Estimates, from a fitted model

For each compound: ML-estimated static dielectric constant; ML-estimated high-frequency dielectric constant; ML-estimated average atomic volume [Å³/atom]; ML-estimated highest Γ-point phonon frequency [cm-1]; ML-estimated melting temperature [K]
Ba4AsAlO8: 14.8 3.4 16.3 824 1800
Li2HClO: 6.1 2.4 12.5 2467 740
Dy3NdCa4O10: 19.5 3.8 14.6 655 2200
CaCoO2: 13.7 4.2 12.5 609 1900
Cd4Yb6LiAsS16: 13.4 5.7 23 395 1500
Ba1.92Nd0.04Ce0.012Yb0.028FeTi2O7: 30.4 4.5 13.6 796 1800
NbTi3LaO10: 62 5.4 12.0 873 1900
Bi2Hf6Te3Br24: 10.2 4.7 33 250 810